Estimates from a network trained on simulations (not first-principles results):

According to ML-r²SCAN and HSE06, La4 O9 Sr3 in R3, No. 146 has a total (electronic + ionic) dielectric constant of 22.2. According to ML-r²SCAN+rVV10, the Ti₃C₂Cl₂–PbI₂ monolayer interface has an unrelaxed W_sep of 0.19 J m-2. According to ML-r²SCAN+rVV10, NbSb₂(20-1) grown on cubic C(100) (remark: this method failed a lab check) has a separation work of 2.42 J m-2. According to ML-r2SCAN, the interchange of one Mn atom and one Zn atom in Cu8 Mn4 Sn1 Zn3 in Fm-3m, No. 225 (charge: 0) has a ΔE for site exchange of a nearby atom pair of 0.10 eV. According to ML-r²SCAN+D4, Ta1 Te6 Zr1 in Pm, No. 6 has a shear modulus of 19.0 GPa. According to ML-r²SCAN+rVV10, bilayer LuOI (remark: this method failed a lab check) has an interfacial work of separation of 0.265 J m-2. According to ML-r2SCAN, Cs1 F28 Fe3 Ru3 Y3 in Cm, No. 8 has a shear modulus of 23.2 GPa. According to ML-r²SCAN+rVV10, the (010) face of Au1 Cu1 La1 in Cmcm, No. 63 has a surface energy of 1.15 J m-2.